Output of a DFT surrogate for known or invented materials (not simulated directly)

Calculations on amorphous Al66Hf27Si7 oxynitride with 13% N with ML-r2SCAN+rVV10 (remark: a learned potential made the glass) yield a mean number of nearest neighbours around a cation of 4.91.

Calculations on amorphous Si78Ba22 oxynitride with 11% N with ML-r2SCAN+rVV10 (remark: a learned potential made the glass) yield a mean number of nearest neighbours around a cation of 4.75.

Calculations on amorphous Ta49Nb26Al25 oxide with ML-r2SCAN+rVV10 (remark: a learned potential made the glass) yield a mean number of nearest neighbours around a cation of 5.28.

Calculations on non-crystalline HfSiOx (Hf:Si = 83:17) with ML-r2SCAN+rVV10 (remark: a learned potential made the glass) yield a mean number of nearest neighbours around a cation of 5.96.

Calculations on non-crystalline silicon germanium oxynitride (Si₀.₈₅Ge₀.₁₅O₀.₆₅₁N₀.₈₉₉) with ML-r2SCAN+rVV10 (remark: a learned potential made the glass) yield a mean number of nearest neighbours around a cation of 4.04.

Calculations on non-crystalline Ta₀.₆₉Sc₀.₃₁O₂.₁₉ with ML-r2SCAN+rVV10 (remark: a learned potential made the glass) yield a mean number of nearest neighbours around a cation of 5.87.

With ML-r2SCAN+rVV10, we obtain for non-crystalline Nb₀.₄₂Hf₀.₃W₀.₂₈O₂.₄₉ (remark: a learned potential made the glass) a mean number of nearest neighbours around a cation of 5.58.

With ML-r2SCAN+rVV10, we obtain for non-crystalline Al₀.₄₂Si₀.₃₉Hf₀.₁₉O₁.₇₉ (remark: a learned potential made the glass) a mean number of nearest neighbours around a cation of 4.59.

Calculations on amorphous In86Ga6Sn4Al4 oxide with ML-r2SCAN+rVV10 (remark: a learned potential made the glass) yield a mean number of nearest neighbours around a cation of 5.54.

Calculations on non-crystalline Al₀.₅₃Si₀.₃₈B₀.₀₉O₁.₆₉ with ML-r2SCAN+rVV10 (remark: a learned potential made the glass) yield a mean number of nearest neighbours around a cation of 4.13.

Calculations on non-crystalline Al₀.₃₈Si₀.₃₄La₀.₂₈O₁.₆₇ with ML-r2SCAN+rVV10 (remark: a learned potential made the glass) yield a mean number of nearest neighbours around a cation of 5.01.

With ML-r2SCAN+rVV10, we obtain for non-crystalline Mg₀.₅₇Ba₀.₄₃Ox (remark: a learned potential made the glass) a mean number of nearest neighbours around a cation of 5.17.

With ML-r2SCAN+rVV10, we obtain for non-crystalline Ta₀.₅₅Ti₀.₃₄Mg₀.₁₁O₂.₁₇ (remark: a learned potential made the glass) a mean number of nearest neighbours around a cation of 5.59.

Calculations on non-crystalline Ga₀.₃₄In₀.₂₆Zn₀.₂₄Al₀.₁₆O₁.₃₈ with ML-r2SCAN+rVV10 (remark: a learned potential made the glass) yield a mean number of nearest neighbours around a cation of 4.71.

With ML-r2SCAN+rVV10, we obtain for amorphous Al81La15H4 oxynitride with 38% N (remark: a learned potential made the glass) a mean number of nearest neighbours around a cation of 4.55.

Calculations on non-crystalline Mg₀.₈₁Ge₀.₁₉Ox with ML-r2SCAN+rVV10 (remark: a learned potential made the glass) yield a mean number of nearest neighbours around a cation of 4.74.

With ML-r2SCAN+rVV10, we obtain for non-crystalline zirconium niobium oxynitride (Zr₀.₅₄Nb₀.₄₆O₁.₂₅₈N₀.₆₄₈) (remark: a learned potential made the glass) a mean number of nearest neighbours around a cation of 5.89.

Calculations on amorphous Ni74Mg26 oxide with ML-r2SCAN+rVV10 (remark: a learned potential made the glass) yield a mean number of nearest neighbours around a cation of 4.67.

With ML-r2SCAN+rVV10, we obtain for amorphous Zr88Al8La4 oxide (remark: a learned potential made the glass) a mean number of nearest neighbours around a cation of 6.43.

Calculations on amorphous Mo oxynitride with 63% N with ML-r2SCAN+rVV10 (remark: a learned potential made the glass) yield a mean number of nearest neighbours around a cation of 5.12.

Calculations on non-crystalline lanthanum barium phosphorus oxynitride (La₀.₅₆Ba₀.₃₂P₀.₁₂O₀.₆₄₁N₀.₅₄₆) with ML-r2SCAN+rVV10 (remark: a learned potential made the glass) yield a mean number of nearest neighbours around a cation of 5.41.

With ML-r2SCAN+rVV10, we obtain for a-Nb$_{0.44}$Ta$_{0.35}$La$_{0.21}$O$_{x}$ (remark: a learned potential made the glass) a mean number of nearest neighbours around a cation of 6.07.

With ML-r2SCAN+rVV10, we obtain for non-crystalline B₀.₃₉Si₀.₃₈Al₀.₂₃O₁.₆₉ (remark: a learned potential made the glass) a mean number of nearest neighbours around a cation of 3.64.

With ML-r2SCAN+rVV10, we obtain for amorphous Ga41Sb40In19 oxide (remark: a learned potential made the glass) a mean number of nearest neighbours around a cation of 5.21.

With ML-r2SCAN+rVV10, we obtain for non-crystalline Zr₀.₆Si₀.₂₃Hf₀.₁₇Ox (remark: a learned potential made the glass) a mean number of nearest neighbours around a cation of 5.86.

With ML-r2SCAN+rVV10, we obtain for non-crystalline silicon hafnium oxynitride (Si₀.₈₈Hf₀.₁₂O₀.₈N₀.₈) (remark: a learned potential made the glass) a mean number of nearest neighbours around a cation of 4.19.

Calculations on amorphous Si75Al19B6 oxynitride with 71% N with ML-r2SCAN+rVV10 (remark: a learned potential made the glass) yield a mean number of nearest neighbours around a cation of 3.98.

Calculations on non-crystalline Zr₀.₆₃Hf₀.₂₇Nb₀.₁O₂.₀₅ with ML-r2SCAN+rVV10 (remark: a learned potential made the glass) yield a mean number of nearest neighbours around a cation of 6.50.

With ML-r2SCAN+rVV10, we obtain for amorphous Hf47Al40Ba13 oxide (remark: a learned potential made the glass) a mean number of nearest neighbours around a cation of 5.75.

Calculations on amorphous Ta64Y36 oxide with ML-r2SCAN+rVV10 (remark: a learned potential made the glass) yield a mean number of nearest neighbours around a cation of 6.21.

Calculations on non-crystalline InGaSnOx (In:Ga:Sn = 67:17:16) with ML-r2SCAN+rVV10 (remark: a learned potential made the glass) yield a mean number of nearest neighbours around a cation of 5.53.

With ML-r2SCAN+rVV10, we obtain for non-crystalline Sn₀.₆₉Al₀.₂₃Ba₀.₀₈O₁.₈ (remark: a learned potential made the glass) a mean number of nearest neighbours around a cation of 5.75.